Calculated results with some random noise added

crystal, symmetry, case, theory, remark, result
4H-silicon carbide, -, P on the Si site adjacent to Sc on the Si site, approximate HSE06, -, binding energy (energy cost of separating the pair) for (P_Si–Sc_Si)⁰ formed from P_Si⁺ + Sc_Si⁻ 0.35 eV
monoclinic HfO2, P21/c, Si on Hf's site next to Ta on Hf's site, approximate HSE06, some electrons of Si_Hf–Ta_Hf(-3) may be the host's own; some electrons of Si_Hf(-2) may be the host's own, binding energy (energy cost of separating the pair) for EF at the CBM -0.59 eV
wurtzite gallium nitride, -, Li on the Ga site adjacent to Si on the Ga site, approximate HSE06, -, binding energy (energy cost of separating the pair) for neutral defects 3.11 eV
sinoite (disilicon dinitride oxide), -, P on the Si site adjacent to H in an interstitial position, approximate HSE06, P_Si–H_i(+2) is lower with its parts further apart, binding energy (energy cost of separating the pair) for (P_Si–H_i)²⁺ formed from P_Si⁺ + H_i⁺ -0.75 eV
w-aluminum nitride, -, O on the N site adjacent to the Al vacancy, approximate HSE06, v_Al can rearrange into a lower defect, binding energy (energy cost of separating the pair) for (O_N–V_Al)⁻ formed from O_N⁺ + V_Al²⁻ 2.55 eV
rutile GeO2, P42/mnm, Si on Ge's site next to a vacancy of Ge, approximate HSE06, Si_Ge–v_Ge can rearrange into a lower defect; v_Ge can rearrange into a lower defect, binding energy (energy cost of separating the pair) for EF at midgap -0.1 eV
monoclinic zirconia, -, Al on the Zr site adjacent to Ge on the Zr site, approximate HSE06, -, binding energy (energy cost of separating the pair) for (Al_Zr–Ge_Zr)³⁻ formed from Al_Zr⁻ + Ge_Zr²⁻ 0.01 eV
zinc-blende gallium arsenide, -, B on the Ga site adjacent to the Ga vacancy, approximate HSE06, B_Ga–v_Ga can rearrange into a lower defect; v_Ga can rearrange into a lower defect, binding energy (energy cost of separating the pair) for (B_Ga–V_Ga)⁻ formed from B_Ga⁰ + V_Ga⁻ 0.54 eV
quartz (silica), "P3_221, No. 154", B on the Si site adjacent to F in an interstitial position, approximate HSE06, B_Si–F_i can rearrange into a lower defect; F_i can rearrange into a lower defect, binding energy (energy cost of separating the pair) for (B_Si–F_i)⁻ formed from B_Si⁻ + F_i⁰ 1.19 eV
sapphire (alumina), -, Ca on the Al site adjacent to Ca on the Al site, approximate HSE06, the host may rearrange around Ca_Al–Ca_Al(+2), binding energy (energy cost of separating the pair) for (Ca_Al–Ca_Al)²⁺ formed from Ca_Al⁺ + Ca_Al⁺ 1.17 eV
cubic diamond (carbon), -, substitutional Al adjacent to the C self-interstitial, approximate HSE06, Al_C–C_i(+3) has rearranged away from the named sites; Al_C–C_i(+3) may not be converged, binding energy (energy cost of separating the pair) for (Al_C–C_i)³⁺ formed from Al_C⁺ + C_i⁺ + h⁺ 4.89 eV
β-Ga2O3, C2/m, Be on Ga's site next to In on Ga's site, approximate HSE06, -, binding energy (energy cost of separating the pair) for (Be_Ga–In_Ga)⁰ formed from Be_Ga⁰ + In_Ga⁰ -0.2 eV
diamond cubic silicon, "Fd-3m, No. 227", H in an interstitial position adjacent to N in an interstitial position, approximate HSE06, -, binding energy (energy cost of separating the pair) for EF at midgap 2.28 eV
InGaZnO4 (IGZO), "P2/m, No. 10", "Al on the Zn site adjacent to Hf on the In site, modeled as an ordered alloy", approximate HSE06, -, binding energy (energy cost of separating the pair) for neutral defects -0.31 eV